Estimated by a model fitted to DFT

{"formula": "ZnGeP2 (110) [I-42d]/Ga2Te5 (101) [I4/m] stack", "xc": "estimated r2SCAN+rVV10", "ideal work of separation [J/m²]": 1.04}
{"formula": "BaBiO3 (001) [C2/m]/HfO2 (101) [P42/nmc] stack", "xc": "estimated r2SCAN+rVV10", "ideal work of separation [J/m²]": 0.95}
{"formula": "LaPt2 (100) [Fd-3m]/Bi2TeO6 (110) [Cmce] stack", "xc": "estimated r2SCAN+rVV10", "remark": "this method failed a lab check: work of separation", "ideal work of separation [J/m²]": 4.17}
{"formula": "LaCd (100) [Pm-3m]/HfIr3 (111) [Pm-3m] stack", "xc": "estimated r2SCAN+rVV10", "ideal work of separation [J/m²]": 3.47}